* Co4Cr4F25 (P1): ML-r2SCAN+U predicted Eg 0.73 eV